ML estimates for real and hypothetical materials (not first-principles results).

the Fe₁₀Mn₃Ge₁₄B₆(101̄4) surface (P6₃mc) was studied in ML-DFT (r2SCAN), where its surface energy equals 1.39 J/m2.
Within ML-r2SCAN+rVV10, the Rb₂S₂(112̄1) surface (P6̄2m) is found to have a surface energy of 0.36 J/m2.